These calculated values have been blurred a little, so none is exact

## silicon, nearest-neighbor pair of a H atom at an interstitial site and a vacancy on the Si site
approximate HSE06 results
pair binding energy (v_Si(0) + H_i(-1) → v_Si–H_i(-1)): 2.43 eV

## β-Ga2O3, nearest-neighbour pair of a single Si atom replacing Ga and Ca occupying one Ga site
approximate HSE06 results
binding energy of the +1 complex: -0.44 eV